Surrogate-model predictions

estimated HSE06 predicts that the C_Al-Be_i pair in alpha-Al2O3 in R-3c (remark: shallow levels aren't counted) has a transition level above valence band (+3/+1) of 3.53 eV.
estimated HSE06 gives the Be_i-Ni_i complex in anatase TiO2 a complex binding energy with E_F at the host's own trapped hole's level of -0.34 eV.
ML-estimated HSE06 gives As occupying one W site directly beside one Al atom in place of a host W atom in bulk 2H-WS2 a charge-neutral pair binding energy of 0.14 eV.
surrogate HSE06 gives indium on the calcium site paired with lithium replacing a calcium atom in fluorite CaF2 a charge-conserving binding energy for In_Ca(+1) + Li_Ca(-1) → In_Ca–Li_Ca(0) of 0.58 eV.
ML-predicted HSE06 gives Cl on S's site next to Si on Zn's site in zinc-blende ZnS in F-43m (remark: shallow levels aren't counted) a transition level for +3/+1 relative to the VBM of 1.52 eV.
surrogate HSE06 predicts that the B interstitial with charge 0 in C in Fd-3m (diamond-cubic) has a migration barrier of 1.45 eV.
surrogate HSE06 gives Si on the Ga sublattice and one O atom in an interstitial position on neighbouring sites in InGaZnO4 in P2/m (an ordered alloy) (remark: shallow levels aren't counted) a transition level for +2/+1 relative to the VBM of 0.08 eV.
ML-estimated HSE06 gives a Be atom at an interstitial site next to an extra, interstitial H atom in wurtzite ZnO (remark: shallow levels aren't counted) a +3/+1 thermodynamic level below the CBM of 0.28 eV.